According to ML-r2SCAN meta-GGA, Zn3Au5Ag2 [C2/c, #15] has a plasma frequency ωp of 6.94 eV.